Crystal & Functional & Remark & ΦBn [eV] \\
\hline
δ-NbN(100)/LiH(100) & ML-r²SCAN+rVV10 with HSE06 band edges & this method failed a lab check & 0.97 \\
CuAl(001)/cubic C(111) & ML-r²SCAN+rVV10 with HSE06 band edges & this method failed a lab check & 4.30 \\
ZrB2(11-20)/SrIn2O4(101), lattice match 4 & ML-r²SCAN+rVV10 with HSE06 band edges & this method failed a lab check & 0.04 \\
YRh2(111)/RbN3(100) & ML-r²SCAN+rVV10 with HSE06 band edges & this method failed a lab check & 1.78 \\